Surrogate-model predictions

Calculations on Ir(111) on Mo-ended MoB2(0001) (rhombohedral MoB2 structure) with estimated r2SCAN+rVV10 (remark: this method has passed no lab check, and failed one on pairs that react) yield a work of separation of 5.53 J/m².

With estimated r2SCAN+rVV10, we obtain for hexagonal molybdenum monocarbide (11-20) on a 3C-Ag(100) substrate a work of separation of 2.59 J/m².

With estimated r2SCAN+rVV10, we obtain for P-62m Pd2Si(0001) on I41/amd Sn(110) a work of separation of 2.14 J/m².

Calculations on cubic niobium-tin(100) on a monoclinic bismuth vanadate (010) substrate with estimated r2SCAN+rVV10 (remark: this method failed a lab check: work of separation) yield a work of separation of 2.67 J/m².

Calculations on cubic vanadium nitride (100) on a hexagonal beryllium oxide (11-20) substrate with estimated r2SCAN+rVV10 (remark: this method failed a lab check: work of separation) yield a work of separation of 0.54 J/m².

With estimated r2SCAN+rVV10, we obtain for cubic SrPd$_{2}$(110) on a tetragonal Zr$_{3}$Te(100) substrate a work of separation of 2.7 J/m².

With estimated r2SCAN+rVV10, we obtain for cubic cesium hexachloroplatinate (111) on a rhombohedral RbTbSe$_{2}$(0001) substrate a work of separation of 0.32 J/m².

With estimated r2SCAN+rVV10, we obtain for hexagonal lanthanum fluoride selenide (0001) on a hexagonal tungsten diselenide (0001) substrate a work of separation of 0.21 J/m².

Calculations on R-3c AlF3(0001) on Pnma PbBr2(001) with estimated r2SCAN+rVV10 yield a work of separation of 0.33 J/m².

Calculations on P63/mcm Zr5Al3C(10-10) on Pnma LaScO3(100) with estimated r2SCAN+rVV10 (remark: this method failed a lab check: work of separation) yield a work of separation of 1.81 J/m².

Calculations on Pt$_{3}$Sn(111) in contact with tugarinovite-type molybdenum dioxide (100) with estimated r2SCAN+rVV10 (remark: this method has passed no lab check, and failed one on pairs that react) yield a work of separation of 1.68 J/m².

With estimated r2SCAN+rVV10, we obtain for tetragonal Ti$_{5}$Se$_{4}$(110) on a cubic iridium(110) substrate a work of separation of 2.82 J/m².